Surrogate-model predictions

crystal  symmetry  case  functional  result
gallium(III) nitride  -  N monovacancy adjacent to a N monovacancy  surrogate hybrid DFT (HSE06)  binding energy (positive if they attract) (Fermi level at the conduction band's bottom) 1.05 eV
θ-Al2O3  C2/m  F on O's site next to Ge on Al's site  estimated hybrid DFT (HSE06)  binding energy (positive if they attract) (between neutral defects) 3.29 eV